These calculated values have been blurred a little, so none is exact

{"compound": "monoclinic HfO2", "system": "nearest-neighbour configuration of substitutional N on the O site and S occupying one O site", "method": "approximate HSE06", "remark": "N_O–S_O(+5) may not be converged; the host may rearrange around N_O–S_O(+3); a level of N_O–S_O may be missing", "position of the +5/+3 level above the VBM [eV]": 1.27}